amorphous Ta31N27Hf22B20 oxide by ML-r²SCAN+rVV10 (remark: a learned potential made the glass) -> E-modulus 79 GPa
amorphous Fe63Si16Zr21 by ML-DFT (r2SCAN) (remark: a learned potential made the glass; the modulus is about 15% above a fully relaxed glass's) -> E-modulus 131 GPa
amorphous Sn87Si13 oxide by ML-r²SCAN+rVV10 (remark: a learned potential made the glass) -> E-modulus 115 GPa
amorphous silicon-selenium-sulfur (41 at.% Si, 40 at.% Se and 19 at.% S) by ML-r²SCAN+rVV10 (remark: a learned potential made the glass) -> E-modulus 19.6 GPa
amorphous H41Si16C28N15 at 1.856 g/cm³ by ML-r²SCAN+rVV10 (remark: a learned potential made the glass) -> E-modulus 82 GPa
amorphous Si11.8Ga9.3Sn9.3In5.4O64.2 by ML-r²SCAN+rVV10 (remark: a learned potential made the glass) -> E-modulus 94 GPa
amorphous Sn24.8Ge5.1Ga4.1O66 by ML-r²SCAN+rVV10 (remark: a learned potential made the glass) -> E-modulus 119 GPa
amorphous yttrium-silicon-boron (15 at.% Y, 5 at.% Si and 80 at.% B) by ML-DFT (r2SCAN) (remark: a learned potential made the glass; the modulus is about 15% above a fully relaxed glass's) -> E-modulus 180 GPa
amorphous germanium-tellurium-selenium (16 at.% Ge, 61 at.% Te and 23 at.% Se) by ML-r²SCAN+rVV10 (remark: a learned potential made the glass) -> E-modulus 17.7 GPa
amorphous Zn25.2Y19.8O55 by ML-r²SCAN+rVV10 (remark: a learned potential made the glass) -> E-modulus 98 GPa
amorphous Sr/P-doped SiO2 (14 cation % Sr and 8 cation % P) by ML-r²SCAN+rVV10 (remark: a learned potential made the glass) -> E-modulus 60 GPa
amorphous niobium-arsenic-selenium (19 at.% Nb, 29 at.% As and 52 at.% Se) by ML-r²SCAN+rVV10 (remark: a learned potential made the glass) -> E-modulus 25.6 GPa
amorphous Ag80Ge20 oxide by ML-r²SCAN+rVV10 (remark: a learned potential made the glass) -> E-modulus 59 GPa
amorphous C70B14W16 at 2.917 g/cm³ by ML-r²SCAN+rVV10 (remark: a learned potential made the glass) -> E-modulus 518 GPa
amorphous In42As26W16Mg16 oxide by ML-r²SCAN+rVV10 (remark: a learned potential made the glass) -> E-modulus 80 GPa
amorphous Si:H (78 at.% H, 2.042 g/cm3) by ML-r²SCAN+rVV10 (remark: a learned potential made the glass) -> E-modulus 77 GPa
amorphous Ge69Mg31 oxynitride with 40% N by ML-r²SCAN+rVV10 (remark: a learned potential made the glass) -> E-modulus 111 GPa
amorphous Si30.9Al5.9O48.7N14.6 by ML-r²SCAN+rVV10 (remark: a learned potential made the glass) -> E-modulus 112 GPa
amorphous Hf52Te33Al8Nb7 oxide by ML-r²SCAN+rVV10 (remark: a learned potential made the glass) -> E-modulus 91 GPa
amorphous Zr14.3Ba10.4Ta8.6Al2.5O64.2 by ML-r²SCAN+rVV10 (remark: a learned potential made the glass) -> E-modulus 80 GPa
amorphous Ti15.1Si9.1B5.4Nb4O66.4 by ML-r²SCAN+rVV10 (remark: a learned potential made the glass) -> E-modulus 73 GPa
amorphous Hf23.79Nb7.72Y0.64O67.85 by ML-r²SCAN+rVV10 (remark: a learned potential made the glass) -> E-modulus 132 GPa
amorphous Ta16.8Zr13.7O69.5 by ML-r²SCAN+rVV10 (remark: a learned potential made the glass) -> E-modulus 111 GPa
amorphous tungsten-antimony-selenium (10 at.% W, 31 at.% Sb and 59 at.% Se) by ML-r²SCAN+rVV10 (remark: a learned potential made the glass) -> E-modulus 21.5 GPa